ML-r2SCAN+rVV10 gives a-GeO0.428N1.048 (remark: a learned potential made the glass) a Young's modulus (Y) of 113 GPa.
ML-DFT-r2SCAN gives Sn and In on each other's sites in Sn2HfIn (space group Fm-3m) (charge: 0) a formation energy of a close antisite pair of 0.11 eV.
ML-DFT-r2SCAN gives CaB2H8 (space group Fddd) a predicted energy gap of 5.37 eV.
ML-DFT-r2SCAN gives As2 Cs1 Ga1 O7 (space group #2) a predicted energy gap of 3.89 eV.
ML-DFT-r2SCAN gives a largely disordered MoTl/a-HfSiO4 stack, interfacial oxygen 7 nm⁻² (remark: a learned potential made the glass) a work of adhesion Wad for rigid separation of 1.46 J/m^2.
ML-r2SCAN with HSE06 band edges predicts that V3Sb in contact with Si(001), with W segregation (remark: this method failed a lab check) has an n-type SBH of 0.46 eV.
ML-DFT-r2SCAN predicts that Hf2 Ir1 Sb1 (space group #225) has a bulk elastic modulus of 152 GPa.
ML-r2SCAN+rVV10 predicts that a-Ga26Sb11Se63 (remark: a learned potential made the glass) has a formation energy per atom (E_form) of -0.45 eV/atom.
ML-DFT-HSE06 predicts that B3 Hf25 N18 Zr2 (space group #168) has a predicted energy gap of 0.00 eV.
ML-DFT-r2SCAN gives Au1 Ba1 Zn11 (space group #12) a predicted energy gap of 0.00 eV.
ML-DFT-r2SCAN predicts that the Ag–Co antisite pair in Ag3 Co1 (space group #221) (charge: 0) has a formation energy of a close antisite pair of -0.18 eV.
ML-r2SCAN+rVV10 gives a-Zn0.75Y0.17Sr0.08O0.99N0.063 (remark: a learned potential made the glass) a formation energy per atom (E_form) of -2.04 eV/atom.
ML-DFT-r2SCAN gives the (001) surface of Rh2FeGa (space group I4/mmm) a work function of 4.23 eV.
ML-r2SCAN+rVV10 with HSE06 band edges gives P-3m1 BaMg2As2(10-11) on P42/mnm ZnSb2O6(101) a valence band offset (BaMg2As2 relative to ZnSb2O6) of 2.84 eV.
ML-DFT-r2SCAN gives the (100) surface of Ba3Gd6Ge4O20 (space group Aea2) (from the bulk band edges) an ionization energy of 5.04 eV.
ML-DFT-r2SCAN gives Fe7 Mg2 Nb1 Ta2 (space group #216) a formation energy per atom of 0.03 eV/atom.